## amorphous Hf62La34Sc4 oxide
ML-r2SCAN+rVV10 results
remark: a learned potential made the glass
Young's modulus: 116 GPa

## Al3BO6 (Cmc21, #36)
ML-r²SCAN results
remark: without LO-TO splitting
top optical phonon: 1070 cm⁻¹

## TiB2/3C-SiC (001) metal-semiconductor junction
ML-r²SCAN results
interface energy: 2.72 J/m²

## MgCu2-type BaPt2(111) slab
ML-r²SCAN results
adsorption energy of H by r2SCAN: -1.23 eV